Estimated by a model fitted to DFT

estimated HSE06 run on monoclinic ZrO2, complex formed by an In atom occupying a Zr lattice site and a Si atom occupying a Zr lattice site (remark: shallow levels aren't counted) finished: charge-state transition level (0/1-) under the CBM = 4.23 eV
surrogate HSE06 run on Al2O3 [R-3c], P migration by the interstitial mechanism, corundum, charge +3 finished: migration barrier = 2.78 eV
ML-HSE06 run on HfZrO4 [Pc, No. 7], complex formed by a Ta atom occupying a Zr lattice site and a Te atom occupying an O lattice site, an ordered alloy finished: association energy (positive = bound) for Ta_Zr^{3-} + Te_O^{0} ⇌ (Ta_Zr-Te_O)^{3-} = 1.14 eV
ML-predicted HSE06 run on monoclinic Ga2O3, complex formed by an As atom occupying an O lattice site and a Cl atom occupying an O lattice site finished: association energy (positive = bound) for As_O^{1-} + Cl_O^{1+} ⇌ (As_O-Cl_O)^{0} = 0.51 eV
ML-estimated HSE06 run on diamond-cubic Ge, complex formed by a substitutional Sn impurity and a Ni interstitial defect finished: association energy (positive = bound) for Sn_Ge^{0} + Ni_i^{0} ⇌ (Sn_Ge-Ni_i)^{0} = -0.03 eV
estimated HSE06 run on diamond cubic Si [Fd-3m], interstitial Ni next to interstitial vanadium (V, which isn't a vacancy) finished: association energy (positive = bound) for Ni_i^{0} + vanadium_i^{1+} ⇌ (Ni_i-vanadium_i)^{1+} = 0.33 eV
ML-HSE06 run on c-In2O3, complex formed by a Ba atom occupying an In lattice site and a Sc atom occupying an In lattice site (remark: shallow levels aren't counted) finished: charge-state transition level (1+/0) referenced to the VBM = 0.59 eV
ML-estimated HSE06 run on Cu2O [Pn-3m, No. 224], complex formed by a Ba atom occupying a Cu lattice site and a P atom occupying an O lattice site finished: association energy (positive = bound) for p-type limit, E_F = E_v = 0.22 eV
ML-estimated r²SCAN run on hexagonal La2O3 [P-3m1, No. 164], Zr_i diffusion, charge state +4 finished: migration barrier = 1.79 eV
ML-predicted HSE06 run on wurtzite GaN, complex formed by a Cd atom occupying a Ga lattice site and a Ni interstitial defect (remark: shallow levels aren't counted) finished: charge-state transition level (0/1-) under the CBM = 0.8 eV
ML-predicted HSE06 run on bixbyite Sc2O3 [Ia-3, No. 206], V_Sc-mediated Fe_Sc diffusion, charge state -4 finished: migration barrier = 2.23 eV
ML-predicted r²SCAN run on bulk 2H-WSe2 [P6_3/mmc, No. 194], As_i diffusion, charge state 0 finished: migration barrier = 0.98 eV
ML-HSE06 run on InGaZnO4 [P2/m, No. 10], complex formed by a Sb atom occupying a Zn lattice site and a Fe interstitial defect, an ordered alloy finished: association energy (positive = bound) for neutral pair from neutral constituents = 0.28 eV
ML-estimated HSE06 run on zinc-blende GaSb [F-43m, No. 216], V_Ga-mediated Ge_Ga diffusion, charge state 0 finished: migration barrier = 1.7 eV
surrogate HSE06 run on anatase (TiO2), complex formed by an O vacancy and a C interstitial defect finished: association energy (positive = bound) for V_O^{2+} + C_i^{0} ⇌ (V_O-C_i)^{2+} = 0.93 eV
ML-HSE06 run on zircon-type HfSiO4, complex formed by a Cd atom occupying a Si lattice site and a Si vacancy finished: association energy (positive = bound) for Cd_Si^{1-} + V_Si^{0} ⇌ (Cd_Si-V_Si)^{1-} = 1.24 eV
ML-HSE06 run on wurtzite AlN [P6_3mc, No. 186], complex formed by an As atom occupying a N lattice site and an As atom occupying a N lattice site finished: association energy (positive = bound) for As_N^{1+} + As_N^{1+} ⇌ (As_N-As_N)^{2+} = 1.31 eV
ML-estimated HSE06 run on monoclinic HfO2, complex formed by a Ca atom occupying a Hf lattice site and a K interstitial defect finished: association energy (positive = bound) for neutral pair from neutral constituents = 4.6 eV
ML-estimated HSE06 run on alpha-quartz SiO2 [P3_221, No. 154], complex formed by a Ga atom occupying a Si lattice site and a Te atom occupying an O lattice site finished: association energy (positive = bound) for E_F = E_v + E_g/2 = 0.63 eV
ML-predicted HSE06 run on 2H-WS2, complex formed by a Si atom occupying a W lattice site and a Cu interstitial defect finished: association energy (positive = bound) for E_F = E_v + E_g/2 = 1.6 eV
ML-r²SCAN run on wurtzite BeO [P6_3mc, No. 186], Cr_i diffusion, charge state +1 finished: migration barrier = 1.14 eV
estimated HSE06 run on c-BAs, complex formed by a Be atom occupying a B lattice site and a Nb atom occupying a B lattice site (remark: shallow levels aren't counted) finished: charge-state transition level (1+/0) referenced to the VBM = 0.93 eV
surrogate HSE06 run on cubic diamond (C), complex formed by a substitutional Sc impurity and a Li interstitial defect (remark: shallow levels aren't counted) finished: charge-state transition level (1+/0) referenced to the VBM = 0.92 eV
ML-predicted HSE06 run on 4H-SiC [P63mc], Ag on Si's site next to Ge on Si's site (remark: shallow levels aren't counted) finished: charge-state transition level (2-/3-) referenced to the VBM = 2.45 eV
ML-predicted HSE06 run on tetragonal GeO2, complex formed by a C atom occupying an O lattice site and a N atom occupying an O lattice site (remark: shallow levels aren't counted) finished: charge-state transition level (1+/0) referenced to the VBM = 2.69 eV
estimated HSE06 run on ceria (CeO2), complex formed by a Hf atom occupying a Ce lattice site and a C interstitial defect finished: association energy (positive = bound) for Hf_Ce^{0} + C_i^{2-} ⇌ (Hf_Ce-C_i)^{2-} = 0.71 eV
estimated r²SCAN run on ZrSiO4 [I41/amd], Ge migration by the interstitial mechanism, zircon-type, charge -2 finished: migration barrier = 0.77 eV
ML-HSE06 run on garnet Y3Al5O12 [Ia-3d, No. 230], Sn_i diffusion, charge state 0 finished: migration barrier = 0.7 eV
ML-estimated HSE06 run on GaAs [F-43m], Co migration by the interstitial mechanism, zinc-blende, charge +2 finished: migration barrier = 0.56 eV
ML-HSE06 run on BN [F-43m, No. 216], complex formed by a Si atom occupying a N lattice site and a W atom occupying a B lattice site finished: association energy (positive = bound) for Si_N^{1-} + W_B^{0} ⇌ (Si_N-W_B)^{1-} = 1.35 eV
ML-HSE06 run on cubic ZnTe, complex formed by a Ge atom occupying a Zn lattice site and a Re atom occupying a Zn lattice site (remark: shallow levels aren't counted) finished: charge-state transition level (3+/1+) referenced to the VBM = 0.51 eV
ML-estimated HSE06 run on zinc-blende SiGe, complex formed by a P atom occupying a Ge lattice site and a Ta atom occupying a Si lattice site, an ordered alloy finished: association energy (positive = bound) for P_Ge^{1+} + Ta_Si^{0} ⇌ (P_Ge-Ta_Si)^{1+} = 0.41 eV